Formula & Space group & Theory & Result \\
\hline
AlV2C2 & Immm & ML-r²SCAN, quasi-harmonic to first order & α_V/3 at 300 K (r2SCAN) 6 10⁻⁶/K \\
Ba6Ge5N2 & Pmmn & ML-DFT-r2SCAN & orientation-averaged linear expansion coefficient α(300 K) 14 10⁻⁶/K \\
Nb2AuB & Cmcm & ML-DFT-r2SCAN & orientation-averaged linear expansion coefficient α(300 K) 8 10⁻⁶/K \\
Ce2Ni5B4 & C2/m & ML-DFT-r2SCAN & orientation-averaged linear expansion coefficient α(300 K) 9 10⁻⁶/K \\
Zr14Zn8Fe2Ir7Pt & Cmme & ML-r²SCAN, quasi-harmonic to first order & α_V/3 at 300 K (r2SCAN) 9 10⁻⁶/K \\
Na4CoO4 & P-1 & ML-DFT-r2SCAN & orientation-averaged linear expansion coefficient α(300 K) 21 10⁻⁶/K \\
SrYMgTaO6 & P-1 & ML-r²SCAN, quasi-harmonic to first order & α_V/3 at 300 K (r2SCAN) 9 10⁻⁶/K \\
LaAuGa6 & P4/mmm & ML-DFT-r2SCAN & orientation-averaged linear expansion coefficient α(300 K) 15 10⁻⁶/K \\
Y10Pb4C3 & P4mm & ML-DFT-r2SCAN & orientation-averaged linear expansion coefficient α(300 K) 10 10⁻⁶/K \\
BeZnO2 & R-3 & ML-DFT-r2SCAN & orientation-averaged linear expansion coefficient α(300 K) 4 10⁻⁶/K \\
MgCa3O4 & Pm-3m & ML-r²SCAN, quasi-harmonic to first order & α_V/3 at 300 K (r2SCAN) 14 10⁻⁶/K \\
Cu2Al2SeS3 & R32 & ML-DFT-r2SCAN & orientation-averaged linear expansion coefficient α(300 K) 9 10⁻⁶/K \\
Sr4Zr4B6O21 & P-42m & ML-r²SCAN, quasi-harmonic to first order & α_V/3 at 300 K (r2SCAN) 5 10⁻⁶/K \\
CoSe & F-43m & ML-r²SCAN, quasi-harmonic to first order & α_V/3 at 300 K (r2SCAN) 6 10⁻⁶/K \\
PtPbS & P4/mbm & ML-DFT-r2SCAN & orientation-averaged linear expansion coefficient α(300 K) 10 10⁻⁶/K \\
Ca4Ag3Sb2Se3F11 & Ibam & ML-DFT-r2SCAN & orientation-averaged linear expansion coefficient α(300 K) 20 10⁻⁶/K \\